Machine-learning estimates, not calculations

Task: estimate the ML-estimated r2SCAN result for H_Ti + V_Ti complex in Ti (hcp).
Answer: migration barrier 0.83 eV

Task: estimate the ML-r2SCAN result for the Zr interstitial [+4] in YF3 (Pnma) (orthorhombic).
Answer: long-range migration barrier 2.33 eV

Q: What does estimated r2SCAN give for substitutional Ti on the Y sublattice diffusing with a Y vacancy [-4] in Y2O3 (Ia-3) (bixbyite)?
A: The activation energy for migration is 2.5 eV.

Q: What does ML-estimated HSE06 give for Sn migration by the interstitial mechanism in WSe2 (P63/mmc) (bulk 2H, charge 0)?
A: The kinetic barrier to long-range diffusion is 1.22 eV.